# ML estimates (not simulated directly)

Calculations on the NbTa/a-HfO2 interface with ML-r2SCAN meta-GGA (remark: a learned potential made the glass) yield a unrelaxed work of separation of 3.24 J/m².

With ML-r2SCAN meta-GGA, we obtain for the crystalline Hf3AlC4/a-HfSiO4 interface (remark: a learned potential made the glass) a unrelaxed work of separation of 2.31 J/m².